{"formula": "LiZn(CO3)(OH)", "sg": "Pmn21", "case": "N-for-O substitution (N_O), in the growth that favours it most", "xc": "ML-r2SCAN with HSE06 band edges", "remark": "further charges may be stable", "formation energy ΔEf with the Fermi level at the center of the bandgap [eV]": 3.4}
{"formula": "Y3ONS2", "sg": "C2/m", "case": "O vacancy, in the growth that favours it most", "xc": "ML-r2SCAN with HSE06 band edges", "remark": "further charges may be stable", "formation energy ΔEf with the Fermi level at the center of the bandgap [eV]": -0.5}
{"formula": "Al7YN8", "sg": "Cm", "case": "Co-for-Al substitution (Co_Al), in the growth that favours it most", "xc": "ML-r2SCAN with HSE06 band edges", "remark": "further charges may be stable", "formation energy ΔEf with the Fermi level at the center of the bandgap [eV]": 2.0}
{"formula": "GeHg2Te3", "sg": "Imm2", "case": "Hg-on-Ge antisite defect (Hg_Ge), in the growth that favours it most", "xc": "ML-r2SCAN+rVV10 with HSE06 band edges", "remark": "further charges may be stable", "formation energy ΔEf with the Fermi level at the center of the bandgap [eV]": 0.1}
{"formula": "Bi2TeS2", "sg": "R3m", "case": "vacancy on the S sublattice (V_S), in the growth that favours it most", "xc": "ML-r2SCAN+rVV10 with HSE06 band edges", "remark": "further charges may be stable", "formation energy ΔEf with the Fermi level at the center of the bandgap [eV]": 0.3}
{"formula": "ordered Mg0.5Hg0.25Cd0.25Se", "sg": "I-42m", "case": "Hg-on-Cd antisite defect (Hg_Cd), in the growth that favours it most", "xc": "ML-r2SCAN+rVV10 with HSE06 band edges", "remark": "further charges may be stable", "formation energy ΔEf with the Fermi level at the center of the bandgap [eV]": 0.0}
{"formula": "La2NHCl2", "sg": "Ibam", "case": "Ba-for-La substitution (Ba_La)", "xc": "an ML model of the study of a defect (r2SCAN, against HSE06's band edges)", "remark": "further charges may be stable", "defect formation energy at mid-gap under the most favorable growth conditions [eV]": 1.7}
{"formula": "Ga3TlP4", "sg": "I-42m", "case": "Al on Tl's site", "xc": "an ML model of the study of a defect (r2SCAN, against HSE06's band edges)", "remark": "further charges may be stable", "defect formation energy at mid-gap under the most favorable growth conditions [eV]": -0.1}
{"formula": "ZrS2", "sg": "P-3m1", "case": "F on S's site, in the growth that favours it most", "xc": "ML-r2SCAN+rVV10 with HSE06 band edges", "remark": "further charges may be stable", "formation energy ΔEf with the Fermi level at the center of the bandgap [eV]": 0.2}
{"formula": "AgBaP3O9", "sg": "P212121", "case": "F-for-O substitution (F_O), in the growth that favours it most", "xc": "ML-r2SCAN with HSE06 band edges", "remark": "further charges may be stable", "formation energy ΔEf with the Fermi level at the center of the bandgap [eV]": 1.7}
{"formula": "WSe2 (tungsten diselenide)", "sg": "P63/mmc", "case": "interstitial B atom (B_i)", "xc": "an ML model of the study of a defect (r2SCAN+rVV10, against HSE06's band edges)", "remark": "further charges may be stable", "defect formation energy at mid-gap under the most favorable growth conditions [eV]": 3.4}
{"formula": "HgAg2SiSe4", "sg": "Pmn21", "case": "vacancy on the Ag sublattice (V_Ag)", "xc": "an ML model of the study of a defect (r2SCAN, against HSE06's band edges)", "remark": "further charges may be stable", "defect formation energy at mid-gap under the most favorable growth conditions [eV]": 0.2}
{"formula": "CaLaGa3S7", "sg": "P21", "case": "Mg on Ga's site, in the growth that favours it most", "xc": "ML-r2SCAN with HSE06 band edges", "remark": "further charges may be stable", "formation energy ΔEf with the Fermi level at the center of the bandgap [eV]": 0.6}
{"formula": "CdAg2GeTe3Se", "sg": "Cm", "case": "interstitial Mn atom (Mn_i)", "xc": "an ML model of the study of a defect (r2SCAN+rVV10, against HSE06's band edges)", "remark": "further charges may be stable", "defect formation energy at mid-gap under the most favorable growth conditions [eV]": 1.4}
{"formula": "orthorhombic lanthanum rhodate", "case": "Zr-for-La substitution (Zr_La), in the growth that favours it most", "xc": "ML-r2SCAN with HSE06 band edges", "remark": "further charges may be stable", "formation energy ΔEf with the Fermi level at the center of the bandgap [eV]": 1.3}
{"formula": "GaS2", "sg": "P1", "case": "Cl on S's site, in the growth that favours it most", "xc": "ML-r2SCAN+rVV10 with HSE06 band edges", "remark": "further charges may be stable", "formation energy ΔEf with the Fermi level at the center of the bandgap [eV]": 1.1}